Mo3Cr deposited on SiO2
functional: ML-DFT-r2SCAN
remark: a learned potential made the glass; this method failed a lab check
effective work function (EWF): 4.0 eV

AlP0.125Sb0.875/MgS0.125Se0.875 on InP(110)
functional: ML-HSE06 + spin-orbit coupling
remark: this method failed a lab check
conduction band offset E_c(second layer) − E_c(first layer): 0.0 eV

Se51Te25Ga24 glass
functional: ML-r²SCAN+D3
remark: a learned potential made the glass
E_form: -0.3 eV per atom

Zr6Re6AlSi5 (space group P-6)
functional: ML-DFT-r2SCAN
bulk modulus: 210 GPa